Surrogate-model predictions

At the ML-estimated HSE06 level, the nearest-neighbour pair of the Ni_i defect and H at an interstitial site in 4H-SiC shows a pair binding energy (H_i(+1) + Ni_i(0) → H_i–Ni_i(+1)) of 0.87 eV.
According to estimated HSE06, Ba on Hf's site next to interstitial N in monoclinic HfO2 has a neutral complex dissociation energy of 3.23 eV.
According to ML-predicted HSE06, a vacant Al site and the Ni interstitial on neighbouring sites in α-Al2O3 in R-3c (remark: shallow levels aren't counted) has an energy of the 0/-1 transition above the valence band top of 1.74 eV.
According to ML-HSE06, a hydrogen atom at an interstitial site beside tellurium at an oxygen site in monoclinic ZrO2 has a fixed-charge binding energy for Te_O(+2) + H_i(+1) → Te_O–H_i(+3) of 0.14 eV.